Properties predicted by machine learning for real and hypothetical materials (not calculations).

Formula; Space group; System; Functional; κ-weighted median phonon relaxation time [ps]
Cs7K7Ta2P8; P-1; at 300 K; ML-r2SCAN+rVV10; 10.2
Sr4Y6SiB2O18; R-3; at 300 K; ML-DFT-r2SCAN; 6.3
ScAg2SbO5; C2/c; for T = 300 K; ML-DFT-r2SCAN; 3.33
CrSc5FeCu5O13; P3m1; for T = 300 K; ML-r2SCAN+U; 20.1
Nb2Li16ON8; C2221; for T = 300 K; ML-DFT-r2SCAN; 5.4
Rb3YBi2; P-3m1; at 300 K; ML-DFT-r2SCAN; 7.9
V2TlCsO6; C2/c; for T = 300 K; ML-DFT-r2SCAN; 1.16
InLa3O6; Cmc21; for T = 300 K; ML-DFT-r2SCAN; 13.7
SiSbAs; Pm; for T = 300 K; ML-r2SCAN+rVV10; 40.0
Cl; P3121; at 300 K; ML-r2SCAN+rVV10; 2.37
Sc2SrBa3B2O10; P-1; for T = 300 K; ML-DFT-r2SCAN; 6.5
Na5Pd6AuSe4S6; P21/c; at 300 K; ML-DFT-r2SCAN; 8.9
Sn3Ca2O8; C2/m; for T = 300 K; ML-DFT-r2SCAN; 21.0
SiP2; Pbam; at 300 K; ML-r2SCAN+rVV10; 28.0
SiOI2; C2221; for T = 300 K; ML-r2SCAN+rVV10; 3.46
Ca5Se4S; Immm; at 300 K; ML-DFT-r2SCAN; 17.5